InSrCo2As2 (P-3m1, no. 164) | ML-r2SCAN+rVV10 | cohesive energy 3.90 eV/atom
Ge7Sb3TeS12 (Cm, no. 8) | ML-r2SCAN+rVV10 | cohesive energy 3.51 eV/atom
Sc4Ga9CuPd5 (P21/c, no. 14) | ML-r2SCAN | cohesive energy 4.18 eV/atom
BaTiNi (Pc, no. 7) | ML-r2SCAN | cohesive energy 3.84 eV/atom
Sc6PtAu5 (Immm, no. 71) | ML-r2SCAN | cohesive energy 4.86 eV/atom
K3U4O12 (P2221, no. 17) | ML-r2SCAN | cohesive energy 6.25 eV/atom
Ba2YScCu2O6 (P-1, no. 2) | ML-r2SCAN | cohesive energy 5.80 eV/atom
MgIn2SiN4 (P21/c, no. 14) | ML-r2SCAN | cohesive energy 4.45 eV/atom
ZrMnPt6 (P4/mmm, no. 123) | ML-r2SCAN | cohesive energy 6.20 eV/atom
PdBiP (P21/c, no. 14) | ML-r2SCAN | cohesive energy 3.50 eV/atom
C8H11N3O4Zn (P-1, no. 2) | ML-r2SCAN+rVV10 | cohesive energy 4.70 eV/atom
TiNbTa2 (Cmmm, no. 65) | ML-r2SCAN | cohesive energy 6.75 eV/atom
Cs2Pt3Zn3 (Cmcm) | ML-r2SCAN | cohesive energy 3.15 eV/atom
Mg3Lu2O5Te (P4/mmm, no. 123) | ML-r2SCAN | cohesive energy 5.69 eV/atom
La2Sn5Ge2Se7 (C2/m, no. 12) | ML-r2SCAN+rVV10 | cohesive energy 4.18 eV/atom
ordered Ba1.75Sr0.25CaAs2 (P-1, no. 2) | ML-r2SCAN+rVV10 | cohesive energy 3.90 eV/atom
Ca4Sc2O6Te (I4/mmm, no. 139) | ML-r2SCAN+rVV10 | cohesive energy 6.13 eV/atom
NbFe6Ge (R-3m, no. 166) | ML-r2SCAN | cohesive energy 4.80 eV/atom
SrTi2P2O (P4/mmm) | ML-r2SCAN | cohesive energy 5.34 eV/atom
PdPt2Au (Pmma, no. 51) | ML-r2SCAN | cohesive energy 4.75 eV/atom
Ba3Cu2O7 (I4/mmm, no. 139) | ML-r2SCAN | cohesive energy 4.54 eV/atom
Ge3O2S (I4cm, no. 108) | ML-r2SCAN+rVV10 | cohesive energy 4.31 eV/atom
YIrP (P-6m2, no. 187) | ML-r2SCAN | cohesive energy 6.18 eV/atom
Pd8Au2Ge (P4/mmm, no. 123) | ML-r2SCAN | cohesive energy 4.15 eV/atom
Zr5Mo4Pd (P4/mmm, no. 123) | ML-r2SCAN | cohesive energy 5.71 eV/atom
SrMgHf2N4 (R-3m, no. 166) | ML-r2SCAN | cohesive energy 6.02 eV/atom
CsPbBr2Cl (Cmcm) | ML-r2SCAN+rVV10 | cohesive energy 3.21 eV/atom
Be27Ag6Se20S10 (P1, no. 1) | ML-r2SCAN+rVV10 | cohesive energy 4.11 eV/atom
CuTa3O8 (P3, no. 143) | ML-r2SCAN+rVV10 | cohesive energy 7.06 eV/atom
Ba2Bi2S5 (Pnma, no. 62) | ML-r2SCAN+rVV10 | cohesive energy 4.16 eV/atom
K2Sn2Se3 (I213, no. 199) | ML-r2SCAN | cohesive energy 3.12 eV/atom
RbTl2BiF6 (P21/c, no. 14) | ML-r2SCAN | cohesive energy 3.63 eV/atom